Estimated by a model fitted to DFT

According to ML-predicted r2SCAN+rVV10, YbPd(111) (Pm-3m) on CuAl2(110) (I4/mcm) has a separation work of 3.4 J m⁻².

According to ML-predicted r2SCAN+rVV10, Zr5Al3C(10-10) (P6_3/mcm) on Cr3C2(001) (Pnma) has a separation work of 3.96 J m⁻².

At the ML-predicted r2SCAN+rVV10 level, Ta5Si3(211) (I4/mcm) on La2BiO2(101) (I4/mmm) shows a separation work of 2.04 J m⁻².

According to ML-predicted r2SCAN+rVV10, MgAu(110) (Pm-3m) on Li2Se(111) (Fm-3m) (remark: this method failed a lab check: work of separation) has a separation work of 0.53 J m⁻².

According to ML-predicted r2SCAN+rVV10, Sb2S3(100) (Pnma) on SiS2(010) (Ibam) has a separation work of 0.16 J m⁻².

According to ML-predicted r2SCAN+rVV10, Fm-3m HfN(100) on P-1 HfZrO4(001) [baddeleyite (001)] (remark: this method failed a lab check: work of separation) has a separation work of 2.32 J m⁻².

According to ML-predicted r2SCAN+rVV10, I4/mmm TiAl3(001) on I-42m Ag2ZnSnS4(001) (remark: this method failed a lab check: work of separation) has a separation work of 1.88 J m⁻².

According to ML-predicted r2SCAN+rVV10, VH2(111) (Fm-3m) on RuAl(100) (Pm-3m) has a separation work of 4.39 J m⁻².

At the ML-predicted r2SCAN+rVV10 level, CuGaO2(01-12) (R-3m) on KMnF3(100) (Pm-3m) shows a separation work of 1.23 J m⁻².

At the ML-predicted r2SCAN+rVV10 level, CaTi2O4(001) (Cmcm) on NbP(001) (I4_1md) shows a separation work of 2.49 J m⁻².

According to ML-predicted r2SCAN+rVV10, PrN(100) (Fm-3m) on PbS(111) (Fm-3m) has a separation work of 0.44 J m⁻².

At the ML-predicted r2SCAN+rVV10 level, LaSb(100) (Fm-3m) on MgCN2(01-12) (R-3m) (remark: this method failed a lab check: work of separation) shows a separation work of 0.54 J m⁻².

At the ML-predicted r2SCAN+rVV10 level, InSe(0001) (P-6m2) on Ba2OTe(001) (P4/nmm) shows a separation work of 0.31 J m⁻².

According to ML-predicted r2SCAN+rVV10, I41/amd WB(001) on P4/nmm BaHBr(001) (remark: this method failed a lab check: work of separation) has a separation work of 0.61 J m⁻².

At the ML-predicted r2SCAN+rVV10 level, NbIr(101) (P4/mmm) on LaBO3(011) (Pnma) (remark: this method failed a lab check: work of separation) shows a separation work of 1.82 J m⁻².

At the ML-predicted r2SCAN+rVV10 level, I4/mcm Nb5Ge3(110) on Pbcn V2C(110) shows a separation work of 4.77 J m⁻².

According to ML-predicted r2SCAN+rVV10, Nb5Ge3(110) (I4/mcm) on SnTe(110) (Fm-3m) (remark: this method failed a lab check: work of separation) has a separation work of 2.23 J m⁻².

At the ML-predicted r2SCAN+rVV10 level, Mn5Ge3(10-10) (P6_3/mcm) on HfIr3(111) (Pm-3m) shows a separation work of 3.72 J m⁻².

According to ML-predicted r2SCAN+rVV10, P4132 Nb3Al2C(100) on Pm-3m K3AuO(100) (remark: this method failed a lab check: work of separation) has a separation work of 1.12 J m⁻².

At the ML-predicted r2SCAN+rVV10 level, Ta(110) (Im-3m) on V3Ge(110) (Pm-3n) shows a separation work of 5.27 J m⁻².

At the ML-predicted r2SCAN+rVV10 level, Ru(10-10) (P6_3/mmc) on SrZnF4(101) (I4_1/a) (remark: this method failed a lab check: work of separation) shows a separation work of 1.29 J m⁻².

At the ML-predicted r2SCAN+rVV10 level, Pm-3m NbIr3(100) on Fm-3m LaBi(100) shows a separation work of 2.67 J m⁻².

According to ML-predicted r2SCAN+rVV10, P63/mmc Re(10-10) on Pm-3m TiIr3(111) has a separation work of 5.34 J m⁻².

According to ML-predicted r2SCAN+rVV10, TaN(10-10) (P-6m2) on Ir4Si5(001) (P2_1/m) has a separation work of 2.38 J m⁻².